Rough figures, taken from calculations and perturbed at random.

The approximate r2SCAN (VASP, unrelaxed) data give the segregation energy relative to the bulk for the a-Ti0.50(Si,Ge)0.50/Si0.5Ge0.5 junction with Si replaced by As at site 3 of the amorphous layer (neighbors: 7 Ti + 2 Si, sample 2) as -0.92 eV.
Here the segregation energy relative to the bulk for phosphorus incorporated interstitially in an amorphous Zr0.50Si0.50 film contacting Si (site 2 of sample 2, with 3 zirconium and 3 silicon neighbors) is given by approximate r2SCAN (VASP, relaxed) as about -1.50 eV.
What does approximate r2SCAN (VASP, relaxed) give for the segregation energy relative to the bulk of selenium replacing germanium at site 3 (surrounded by 1 Ti and 4 Ge) in atomic plane 2 of sample 1 of an amorphous Ti0.50Ge0.50 contact on germanium? -1.66 eV.
Note that the approximate HSE06+SOC segregation energy relative to the bulk for a-Ti0.62Si0.38/Si (contact sample 1, dopant: In_Si, plane 2, site 1, NN: 4 Si) is about -0.85 eV.
Entry for arsenic incorporated interstitially in an amorphous Ni0.50Si0.50 film contacting Si (site 2 of sample 3, with 1 nickel and 6 silicon neighbors): approximate HSE06+SOC segregation energy relative to the bulk = about 0.52 eV.
The segregation energy relative to the bulk for the S dopant occupying void site 1, surrounded by 2 Ti, 3 Ge and 2 Si atoms, in the film of amorphous-Ti0.62(Si,Ge)0.38-on-Si0.5Ge0.5 contact sample 3, according to approximate r2SCAN (VASP, relaxed), is about -1.5 eV.
Approximate r2SCAN (VASP, relaxed, spin orbit: False) | a-Ti0.33Si0.67/Si (contact sample 4, dopant: In_Si, plane 2, site 4, NN: 4 Si) | segregation energy relative to the bulk | -0.95 eV
If approximate r2SCAN (Ansatz, unrelaxed, k points: 4) is used for P for Si in plane 4 (site 1, with 4 Si as neighbours) at a contact of amorphous Ni0.50(Si,Ge)0.50 on Si0.5Ge0.5, sample 3, the resulting segregation energy relative to the bulk is -0.3 eV.
Q: What is the approximate HSE06+SOC segregation energy relative to the bulk for a-Ti0.33Si0.67/Si (contact sample 4, dopant: Sn_Si, plane 2, site 2, NN: 4 Si)? A: about 0.1 eV.
The approximate r2SCAN (VASP, relaxed) functional places the segregation energy relative to the bulk for substitutional Se on Si site 2 (2 Ge and 2 Si neighbors) in layer 4 of the a-Ti0.50(Si,Ge)0.50/Si0.5Ge0.5 interface (sample 13) at about -1.1 eV.
Entry for a-Ti0.50Si0.50/Si (contact sample 11, dopant: As_Si, plane 4, site 2, NN: 4 Si): approximate HSE06+SOC segregation energy relative to the bulk = about -0.72 eV.
Using approximate r2SCAN (VASP, unrelaxed, k points: 3), we find that the segregation energy relative to the bulk for As for Si in plane 4 (site 6, with 4 Si as neighbours) at a contact of amorphous Ti0.50Si0.50 on Si, wide sample 6 is -0.57 eV.
With approximate r2SCAN (VASP, unrelaxed), the segregation energy relative to the bulk for the boron dopant replacing silicon at site 1 of atomic plane 3 (coordinated by 4 Si) at the interface between silicon and amorphous Ti0.50Si0.50, wide sample 1 is -0.9 eV.
The approximate HSE06+SOC data give the segregation energy relative to the bulk for the B dopant occupying void site 3, surrounded by 3 Ti, 4 Ge and 1 Si atoms, in the film of amorphous-Ti0.50(Si,Ge)0.50-on-Si0.5Ge0.5 contact sample 16 as about -0.25 eV.
The segregation energy relative to the bulk for a-Co0.50Si0.50/Si (contact sample 2, dopant: P_Si, plane 2, site 1, NN: 4 Si), according to approximate HSE06+SOC, is about -0.9 eV.
